Estimates for ideal, clean interfaces

tetragonal Zr3Te (100)/cubic TlBr (100) interface by surrogate r²SCAN+rVV10 (remark: this method failed a lab check: work of separation) -> work of interfacial separation 1.18 J m⁻²
tetragonal W2B (001)/cubic Pd3Sn (110) interface by surrogate r²SCAN+rVV10 -> work of interfacial separation 4.39 J m⁻²
cubic YP (100)/cubic LaZn (100) interface by surrogate r²SCAN+rVV10 -> work of interfacial separation 1.37 J m⁻²
Fm-3m Cu(100) on P63/mmc Ti2AlN(0001) by surrogate r²SCAN+rVV10 -> work of interfacial separation 4.56 J m⁻²
TaN (10-10) [P-62m]/tetragonal ZrSiS (001) interface by surrogate r²SCAN+rVV10 -> work of interfacial separation 2.01 J m⁻²
cubic Ir (110)/hexagonal Sc5Si3 (10-10) interface by surrogate r²SCAN+rVV10 -> work of interfacial separation 5.33 J m⁻²
hexagonal Ru (10-11)/tetragonal TiAl3 (001) interface by surrogate r²SCAN+rVV10 -> work of interfacial separation 5.13 J m⁻²
hexagonal WC (10-10)/cubic PbSe (100) interface by surrogate r²SCAN+rVV10 (remark: this method failed a lab check: work of separation) -> work of interfacial separation 1.04 J m⁻²
cubic KCl (100)/monoclinic Ga4GeO8 (20-1) interface by surrogate r²SCAN+rVV10 -> work of interfacial separation 0.26 J m⁻²
cubic PdCu3 (100)/tetragonal TiAl3 (001) interface by surrogate r²SCAN+rVV10 -> work of interfacial separation 4.7 J m⁻²
cubic YP (100)/bct In (110) interface by surrogate r²SCAN+rVV10 -> work of interfacial separation 0.81 J m⁻²
hexagonal WN (10-10)/tetragonal MoSi2 (101) interface by surrogate r²SCAN+rVV10 -> work of interfacial separation 2.06 J m⁻²
tetragonal CoPt (001)/L12 VRh3 (110) interface by surrogate r²SCAN+rVV10 -> work of interfacial separation 5.13 J m⁻²
Cu(001) on NaF(110) (rock salt structure) by surrogate r²SCAN+rVV10 (remark: this method failed a lab check: a work of adhesion's change between two substrates) -> work of separation (WoS) 0.57 J m⁻²
rhombohedral Sr2NI (11-20)/cubic Ge (111) interface by surrogate r²SCAN+rVV10 -> work of interfacial separation 1.21 J m⁻²
I4/mmm Pt2Si(112) on I4/mcm W5Si3(110) by surrogate r²SCAN+rVV10 -> work of interfacial separation 3.67 J m⁻²